compound, symmetry, system, theory, result
LaZn3As3, Ama2, temperature: 300, ML-r2SCAN, "isotope-pure κph at T = 300 K, averaged over directions (BTE, r2SCAN) 1.9 W/m-K"
tetragonal BaFeAsF, No. 129, temperature: 300, ML-r2SCAN, "isotope-pure κph at T = 300 K, averaged over directions (BTE, r2SCAN) 7 W/m-K"
orthorhombic RbAuTe, No. 51, temperature: 300 K, ML-r2SCAN+rVV10, lattice thermal conductivity without isotope scattering 0.6 W/m-K
orthorhombic ordered Ba0.75Ca0.25Se, No. 65, temperature: 300 K, ML-r2SCAN+rVV10, lattice thermal conductivity without isotope scattering 4 W/m-K
trigonal SrMgCoF6, No. 163, temperature: 300 K, ML-r2SCAN+U, lattice thermal conductivity without isotope scattering 4 W/m-K
trigonal Al7Sn2GeSiSb7, No. 156, temperature: 300, ML-r2SCAN+rVV10, "isotope-pure κph at T = 300 K, averaged over directions (BTE, r2SCAN) 41 W/m-K"
monoclinic K4Ge4TaNb3O20, No. 4, temperature: 300 K, ML-r2SCAN, lattice thermal conductivity without isotope scattering 1.2 W/m-K
orthorhombic BaYAgTe3, No. 63, -, ML-r2SCAN+rVV10, "isotope-pure κph at T = 300 K, averaged over directions (BTE, r2SCAN) 1.4 W/m-K"
rhombohedral SrZn2MoN4, No. 148, temperature: 300, ML-r2SCAN, "isotope-pure κph at T = 300 K, averaged over directions (BTE, r2SCAN) 4 W/m-K"
monoclinic Y2OSe2, No. 12, temperature: 300 K, ML-r2SCAN, lattice thermal conductivity without isotope scattering 4 W/m-K
monoclinic CdSiO3, No. 15, -, ML-r2SCAN, "isotope-pure κph at T = 300 K, averaged over directions (BTE, r2SCAN) 3.2 W/m-K"
orthorhombic Li2Hf2Mg2Al2SiO10, No. 21, -, ML-r2SCAN, "isotope-pure κph at T = 300 K, averaged over directions (BTE, r2SCAN) 9 W/m-K"